Estimates, from a fitted model

ML-estimated direct band gap [eV]
Sc2FeTe4 (C2/m): 0.58